Surrogate-model predictions

1. baddeleyite (ZrO2), Nb_Zr substitution beside a Mg_Zr substitution: surrogate HSE06 pair binding energy at total charge -3 -0.3 eV
2. bulk hexagonal BN, 1NN complex of a single Na atom replacing B with C occupying one N site: estimated HSE06 (remark: shallow levels aren't counted) ε(+2/+1) referenced to the valence band edge 0.99 eV